ML estimates for known or invented materials.

| Formula | Space group | Case | Functional | Surface energy [J/m2] |
|---|---|---|---|---|
| tetragonal Mg$_5$PtAu$_4$(111) | P4/mmm, No. 123 | - | ML-r2SCAN meta-GGA | 1.08 |
| rhombohedral CaTi$_4$(PO$_4$)$_6$(3$\bar{1}$$\bar{2}$1) | R$\bar{3}$, No. 148 | - | ML-r2SCAN meta-GGA | 0.95 |
| rhombohedral NaNO$_3$(01$\bar{1}$8) | R$\bar{3}$c, No. 167 | - | ML-r2SCAN meta-GGA | 0.22 |
| Zn3Sn4VP16O48 | P2 | (10-1) surface | ML-r2SCAN meta-GGA | 0.46 |
| monoclinic P$_4$O$_7$Te(100) | P2$_1$/c, No. 14 | - | ML-r2SCAN+rVV10 | 0.13 |
| NbAsO4 | Pnma | (101) surface | ML-r2SCAN meta-GGA | 0.41 |
| monoclinic K$_3$InSb$_2$Te$_2$S$_4$(001) | C2/m, No. 12 | - | ML-r2SCAN meta-GGA | 0.20 |
| monoclinic CrGeOS(101) | P2$_1$/m, No. 11 | - | ML-r2SCAN meta-GGA | 0.40 |
| Ga5Co3O12 | P21/m | (012) surface | ML-r2SCAN+U | 1.43 |
| Hf2NbN3 | C2/m | (13-3) surface | ML-r2SCAN meta-GGA | 1.61 |
| triclinic K$_2$Cd(SeO$_4$)$_2$·2H$_2$O(010) | P$\bar{1}$, No. 2 | - | ML-r2SCAN meta-GGA | 0.27 |
| monoclinic Li$_3$LaNa$_2$(100) | C2/m, No. 12 | - | ML-r2SCAN meta-GGA | 0.40 |
| tetragonal Cu$_3$SiS$_4$(102) | I$\bar{4}$2m, No. 121 | - | ML-r2SCAN meta-GGA | 0.57 |
| monoclinic Sc$_4$ZnGaTe$_8$(010) | P2/c, No. 13 | - | ML-r2SCAN+rVV10 | 0.41 |
| hexagonal Hf$_4$C$_2$BiS(11$\bar{2}$0) | P$\bar{6}$m2, No. 187 | - | ML-r2SCAN meta-GGA | 1.61 |
| monoclinic Cr$_7$Mn$_6$Ir$_2$(20$\bar{1}$) | P2/m, No. 10 | - | ML-r2SCAN meta-GGA | 2.08 |
| orthorhombic Mg$_8$Ag$_2$Al(121) | Imm2, No. 44 | - | ML-r2SCAN meta-GGA | 0.80 |
| orthorhombic Ti$_3$BO(120) | Pmn2$_1$, No. 31 | - | ML-r2SCAN meta-GGA | 2.45 |
| orthorhombic CdGa$_2$Sb$_2$(011) | Pnma, No. 62 | - | ML-r2SCAN+rVV10 | 0.58 |
| monoclinic ordered Ba$_{0.2}$Sr$_{0.8}$Te(10$\bar{2}$) | P2$_1$/c, No. 14 | - | ML-r2SCAN+rVV10 | 0.46 |
| hexagonal ordered TaIn$_{0.5}$Ga$_{1.5}$(10$\bar{1}$0) | P6$_3$/mmc, No. 194 | - | ML-r2SCAN meta-GGA | 1.17 |
| orthorhombic ZrNbB$_2$(111) | Amm2, No. 38 | - | ML-r2SCAN+rVV10 | 2.97 |
| MgRh2ZnGa2 | P-3m1 | (0001) surface | ML-r2SCAN meta-GGA | 1.12 |
| tetragonal Pd$_5$Ag$_2$As(114) | I4/mmm, No. 139 | - | ML-r2SCAN meta-GGA | 1.18 |